Neural-network predictions (not first-principles results)

Calculations on ErTlP₂Se₆ [P2₁, #4] with ML-r2SCAN and r2SCAN+rVV10 yield a static εr of 13.
With ML-r2SCANh, we obtain for Ga₄HgP₄Se [R3m, #160] a static εr of 13.
Calculations on As₂Te₂Se [Imm2, #44] with ML-r2SCAN and r2SCAN+rVV10 yield a static εr of 110.
Calculations on BaY₂PtO₅ (barium yttrium platinum oxide) [P4/mbm, #127] with ML-r2SCAN yield a static εr of 24.
Calculations on Sr₃GeV₂O₉ [C2, #5] with ML-r2SCAN+U and HSE06 yield a static εr of 41.
With ML-r2SCAN and r2SCAN+rVV10, we obtain for Ba₂SeS [R3m, #160] a static εr of 12.
With ML-PBEsol, we obtain for La2LuB10O19 [P3m1] a static εr of 10.
With ML-r2SCAN and r2SCAN+rVV10, we obtain for AlLiSeS [Pmm2, #25] a static εr of 7.